Machine-learning estimates, not calculations

1. wurtzite GaN, Be on Ga's site next to Y on Ga's site: ML-estimated HSE06 (remark: shallow levels aren't counted) depth of the 0/-1 level below the CBM 2.63 eV
2. zinc-blende ZnSe [F-43m], nearest-neighbor pair of a H interstitial and Ca at a Zn site: surrogate HSE06 (remark: shallow levels aren't counted) position of the +1/-1 level above the VBM 1.75 eV
3. zinc-blende InP, single P vacancy next to Hf at a site normally held by In: ML-HSE06 complex binding energy, Hf_In(+1) + v_P(+1) → Hf_In–v_P(+2) -0.26 eV
4. 4H-SiC [P63mc], complex of N on the Si site and a Mn interstitial: ML-HSE06 (remark: shallow levels aren't counted) energy of the +1/0 transition below the conduction band bottom 1.36 eV
5. monoclinic ZrO2, complex of Fe on the Zr site and N on the O site: ML-estimated HSE06 (remark: shallow levels aren't counted) -2/-3 level, VBM-referenced 3.75 eV
6. ZnS [F-43m], Pt migration by the interstitial mechanism, zinc-blende, charge 0: ML-predicted r2SCAN kinetic barrier to long-range diffusion 0.8 eV
7. α-Al2O3 [R-3c], Li on Al's site next to a vacancy of Al: ML-predicted HSE06 (remark: shallow levels aren't counted) transition level above valence band (+2/+1) 0.47 eV
8. hexagonal La2O3, Mg_La substitutional defect with one F atom in an interstitial position as its nearest neighbour: surrogate HSE06 binding energy of the pair in charge state -2 0.2 eV
9. C-type Sc2O3, complex of Mn substituting for Sc and As occupying one Sc site at nearest-neighbour separation: surrogate HSE06 binding energy, neutral complex from neutral partners 0.54 eV
10. zinc-blende CdTe, N on interstitial sites in charge state 0: ML-estimated r2SCAN kinetic barrier to long-range diffusion 0.84 eV
11. MoS2 [P63/mmc], Re in interstitial configuration, q = +1, bulk 2H: surrogate r2SCAN kinetic barrier to long-range diffusion 1.43 eV
12. zinc-blende GaAs [F-43m], 1NN complex of Li occupying one Ga site with Mg at a site normally held by Ga: ML-HSE06 binding energy (positive if they attract) (Li_Ga(0) + Mg_Ga(-1) + h⁺ → Li_Ga–Mg_Ga(0)) 0.28 eV
13. zinc-blende GaSb, In_Ga-In_Ga pair: ML-estimated HSE06 stabilization energy of the pair in In_Ga(0) + In_Ga(0) → In_Ga–In_Ga(0) -0.03 eV
14. ZrN [Fm-3m], vacancy-mediated Ru diffusion, rock-salt, on Zr's site, paired with a vacancy of Zr: ML-estimated r2SCAN migration energy 3.72 eV
15. ZnTe [F-43m], Lu migration by the interstitial mechanism, zinc-blende, charge +1: surrogate r2SCAN long-range migration barrier 1.33 eV
16. quartz-type GeO2, single B atom replacing Ge immediately neighbouring the Ti_Ge substitutional defect: ML-estimated HSE06 E_B (neutral) 0.32 eV